Surrogate-model predictions

* RuAl (110) in contact with Na2O (110): ML-r²SCAN+rVV10 (remark: this method failed a lab check: a work of adhesion's change between two substrates) separation work 1.33 J m-2
* orthorhombic Ag3Sn (100)/hexagonal Ru (0001) junction: ML-r²SCAN+rVV10 ideal work of separation (W_sep) 2.94 J m-2
* V (110) in contact with GaN (11−20): ML-r²SCAN+rVV10 (remark: this method failed its lab check) separation work 3.43 J m-2
* hexagonal Mg (10-10)/wurtzite-stannite Cu2HgSiSe4 (110) junction: ML-r²SCAN+rVV10 (remark: this method failed a lab check: work of separation) ideal work of separation (W_sep) 0.98 J m-2
* 4H SiC(10-10) on P63/mmc LiO(10-10): ML-r²SCAN+rVV10 ideal work of separation (W_sep) 1.27 J m-2
* R32 Ni3S2(10-11) on P4/mmm FePt(001): ML-r²SCAN+rVV10 ideal work of separation (W_sep) 3.5 J m-2
* rhombohedral Ba3As2O8 (01-12)/monoclinic LaTaO4 (100) junction: ML-r²SCAN+rVV10 ideal work of separation (W_sep) 1.43 J m-2
* tetragonal YB4 (100)/cubic ZrRu (111) junction: ML-r²SCAN+rVV10 ideal work of separation (W_sep) 3.42 J m-2
* B2 TmTl (110)/orthorhombic Si2N2O (110) junction: ML-r²SCAN+rVV10 (remark: this method failed a lab check: work of separation) ideal work of separation (W_sep) 2.24 J m-2
* R-3m NaErS2(0001) on Pnma YF3(101): ML-r²SCAN+rVV10 ideal work of separation (W_sep) 0.54 J m-2
* hexagonal WC (10-10)/orthorhombic ZnSb (010) junction: ML-r²SCAN+rVV10 (remark: this method failed a lab check: work of separation) ideal work of separation (W_sep) 1.62 J m-2
* cubic TiNiSn (110)/orthorhombic Sr2In2O5 (100) junction: ML-r²SCAN+rVV10 ideal work of separation (W_sep) 2.81 J m-2
* Pt3Sn(111) on Al-ended AlB2(0001) (aluminium diboride structure): ML-r²SCAN+rVV10 (remark: this method has passed no lab check, and failed one on pairs that react) separation work 3.89 J m-2
* tetragonal Na2HgO2 (001)/pyrochlore La2Sn2O7 (100) junction: ML-r²SCAN+rVV10 ideal work of separation (W_sep) 0.92 J m-2
* tetragonal Ta5Si3 (110)/tetragonal Ta5Ge3 (110) junction: ML-r²SCAN+rVV10 ideal work of separation (W_sep) 6.05 J m-2
* cubic LaH2 (111)/cubic Ca (110) junction: ML-r²SCAN+rVV10 ideal work of separation (W_sep) 0.85 J m-2